Q: What does ML-hybrid DFT (HSE06) give for a Tl_i center in TlNdO2 in R-3m, rhombohedral (remark: further charges may be stable; 4f levels left out)?
A: The charge-state transition level (+1/0) referenced to the VBM is 2.04 eV.

Q: What does ML-DFT (r2SCAN) give for the InP (001)–Pt interface?
A: The interface energy per unit area is -1.05 J/m².

Task: estimate the ML-r2SCAN+rVV10 result for RbCeMnTe3 in Cmcm, orthorhombic.
Answer: formation energy per atom -1.31 eV per atom

Task: estimate the ML-HSE06 + spin-orbit coupling result for Ge0.90625Sn0.09375/In0.1875Al0.625Ga0.1875As on Si0.5Ge0.5(001) (remark: this method failed a lab check).
Answer: VBO (Ge0.90625Sn0.09375 relative to In0.1875Al0.625Ga0.1875As) 1.09 eV

Task: estimate the ML-r2SCAN+rVV10 result for a film of cubic ScAl3 (111) on tetragonal Ca4As2O (001) (remark: this method failed a lab check).
Answer: work of separation W_sep 0.96 J/m²

Q: What does ML-DFT (r2SCAN) give for a (210)-oriented Sc3ZnCo surface in Pm-3m, cubic?
A: The specific surface energy is 1.47 J/m².

Q: What does ML-r2SCAN+rVV10 with HSE06 band edges give for the Cr (110)/LaOCl (001) interface?
A: The n-SBH is 1.39 eV.

Task: estimate the ML-DFT (r2SCAN) result for Ta2RhAl3 in P63/mmc.
Answer: estimated energy band gap 0.00 eV